Estimates, from a fitted model

ML-estimated volume per atom [Å³ per atom]:
KBi1.9As0.1 | 35.5
Ag1 Cl2 K1 O6 [#12] | 16.03
Ga1 S4 Sm1 Sr1 | 24.0
Hf6Ge5 | 18.33
Ce0.66Nd0.34B6 | 10.06
As1 Ba1 Cr2 S13 | 23.8
Ho6 Os1 Sb2 | 26.1
Ba3 Eu1 H3 O6 | 14.92